Estimates, from a fitted model

For each compound: ML-estimated hardness [HV]; ML-estimated volume per atom [Å³]; ML-estimated heat of formation [eV/atom]; ML-estimated bulk modulus B [GPa]; ML-estimated highest zone-centre phonon frequency [cm⁻¹]
InSe3As, 115, 25.1, -0.36, 32.5, 261
Bi₁.₈₈Sb₀.₁₂Te₃, 97, 33.6, -0.16, 35.3, 139
NbTi2, 298, 17.62, -0.03, 123, 276
Dy₂Pt₂O₇, 1273, 11.98, -2.24, 217, 683
Be12Mn, 1189, 8.39, -0.08, 130, 800
Cu₁₃Tl₉, 251, 17.39, 0.09, 70, 206
SrPr₂, 72, 41.0, -0.02, 20.7, 107
Y₂.₉₈Nd₀.₀₂Ga₅O₁₂, 1512, 11.58, -2.94, 177, 758
SnErAgSe₃, 149, 24.7, -1.01, 50.0, 185
P6₃/mmc GdAlIn, 261, 23.6, -0.55, 67, 286
Ga₃S₄, 433, 21.8, -1.04, 43.9, 407
YbGe₂Mo₂, 659, 17.70, -0.43, 132, 295
Sc₃SnN, 952, 17.46, -1.30, 113, 482
KAs₃, 171, 30.4, -0.25, 14.2, 316
SmZr₆, 178, 24.3, -0.05, 79, 186
C₃N, 1643, 11.20, 0.19, 40.2, 2009
In₀.₃₃Pb₀.₆₇, 50, 28.6, -0.03, 38.1, 90.7
CoSeS₃, 489, 18.38, -0.33, 48.2, 448
In₂VZn₄, 332, 17.57, -0.06, 79, 257
SnMnMoW, 581, 15.92, 0.02, 175, 268
GeMn2S3, 224, 18.97, -0.74, 52, 322
Al₃Ir₂, 1129, 14.61, -0.87, 202, 388
Ba₆Y₃Nb₃Ga₄O₂₄, 762, 14.34, -3.12, 120, 796
Fm-3m MgZnSe2, 216, 20.1, -1.10, 67, 209
Sc₄BiSe₄, 357, 23.4, -1.66, 60, 261
BaSSn₃, 174, 29.5, -0.83, 43.7, 220
Zr₀.₅₇Ti₁.₄₃O₄, 957, 10.81, -3.40, 173, 812
Fd3̄m Ti₁.₀₅₈₄Zr₀.₀₂₁₆Nb₀.₉Cr₄.₀₂, 920, 13.92, -0.05, 205, 404
R3̄m Sc₈Se₃, 307, 21.5, -1.04, 73, 273
Mo₀.₀₃W₀.₉₇N₀.₉₄, 2046, 10.18, -0.26, 397, 527
Gd₂Zr₃Cr₂Pt₃O₁₈, 1164, 11.69, -2.55, 184, 758
LaGe6, 304, 20.8, -0.28, 73, 237